Values estimated by a neural network for real and hypothetical materials.

With ML-r2SCAN+rVV10, we obtain for InGaSb2(100) [zincblende (110)]/Sr2NBr(10-14) (remark: this method failed a lab check) an ideal work of separation (W_sep) of 0.63 J/m2.

Calculations on Ta(110)/tetragonal BaTiO3(100) with ML-r2SCAN+rVV10 (remark: this method failed a lab check) yield an ideal work of separation (W_sep) of 2.91 J/m2.

With ML-r2SCAN+rVV10, we obtain for I-4 ZnGa2Te4(100) on Fm-3m Xe(111) (remark: this method failed a lab check) an ideal work of separation (W_sep) of 0.12 J/m2.

Calculations on CaWO4(112)/SnO(001) with ML-r2SCAN+rVV10 (remark: this method failed a lab check) yield an ideal work of separation (W_sep) of 0.40 J/m2.

Calculations on AlN(11-20)/K3AuO(110) with ML-r2SCAN+rVV10 (remark: this method failed a lab check) yield an ideal work of separation (W_sep) of 0.46 J/m2.

Calculations on NiS(02-21)/rhombohedral GeTe(11-20) with ML-r2SCAN+rVV10 (remark: this method failed a lab check) yield an ideal work of separation (W_sep) of 0.77 J/m2.

Calculations on Sr3V2O8(0001)/CuAl2(110) with ML-r2SCAN+rVV10 (remark: this method failed a lab check) yield an ideal work of separation (W_sep) of 1.11 J/m2.

Calculations on Fm-3m Co2MnSi(110) on Cmcm ZrSi2(010) with ML-r2SCAN+rVV10 (remark: this method failed a lab check) yield an ideal work of separation (W_sep) of 3.99 J/m2.

Calculations on SrSn(111)/SrMoO4(001) with ML-r2SCAN+rVV10 (remark: this method failed a lab check) yield an ideal work of separation (W_sep) of 0.73 J/m2.

Calculations on MoP(10-11)/SiC2N4(100), coincidence cell 2 with ML-r2SCAN+rVV10 (remark: this method failed a lab check) yield an ideal work of separation (W_sep) of 1.51 J/m2.

Calculations on ε-GaSe(0001)/Cu2CdSiTe4(110), coincidence cell 2 with ML-r2SCAN+rVV10 (remark: this method failed a lab check) yield an ideal work of separation (W_sep) of 0.18 J/m2.

With ML-r2SCAN+rVV10, we obtain for ZrSi(010)/Nb2O5(100) (remark: this method failed a lab check) an ideal work of separation (W_sep) of 1.48 J/m2.

Calculations on MoSi2(001)/Bi2Al4O9(100) with ML-r2SCAN+rVV10 (remark: this method failed a lab check) yield an ideal work of separation (W_sep) of 0.32 J/m2.

Calculations on Ia-3 Mg3P2(100) on Fd-3m Si(100), fit 2 with ML-r2SCAN+rVV10 (remark: this method failed a lab check) yield an ideal work of separation (W_sep) of 1.65 J/m2.

With ML-r2SCAN+rVV10, we obtain for Be(0001)/HfSiO4(101) (remark: this method failed a lab check) an ideal work of separation (W_sep) of 0.95 J/m2.

With ML-r2SCAN+rVV10, we obtain for LaRh(010)/Nb5N6(10-10) (remark: this method failed a lab check) an ideal work of separation (W_sep) of 2.85 J/m2.

Calculations on CuAl2(110)/ZnIn2Se4(001), coincidence cell 2 with ML-r2SCAN+rVV10 (remark: this method failed a lab check) yield an ideal work of separation (W_sep) of 1.12 J/m2.

Calculations on SrZnF4(001)/GaP(110) with ML-r2SCAN+rVV10 (remark: this method failed a lab check) yield an ideal work of separation (W_sep) of 0.81 J/m2.

Calculations on P42/mnm TiO2(100) on P63mc ZnO(11-20) with ML-r2SCAN+rVV10 (remark: this method failed a lab check) yield an ideal work of separation (W_sep) of 1.14 J/m2.

Calculations on Pr2O2S(01-11)/SrS(100) with ML-r2SCAN+rVV10 (remark: this method failed a lab check) yield an ideal work of separation (W_sep) of 0.70 J/m2.

Calculations on Ag(100)/B6As(01-12) with ML-r2SCAN+rVV10 (remark: this method failed a lab check) yield an ideal work of separation (W_sep) of 1.99 J/m2.

Calculations on AlF3(01-12)/Nb2O5(001), coincidence cell 2 with ML-r2SCAN+rVV10 (remark: this method failed a lab check) yield an ideal work of separation (W_sep) of 1.03 J/m2.

Calculations on Zr3AlN(010)/TlCl(110) with ML-r2SCAN+rVV10 (remark: this method failed a lab check) yield an ideal work of separation (W_sep) of 1.97 J/m2.

Calculations on Gd3BiO3(100)/Cd2GeAs4(001) with ML-r2SCAN+rVV10 (remark: this method failed a lab check) yield an ideal work of separation (W_sep) of 0.96 J/m2.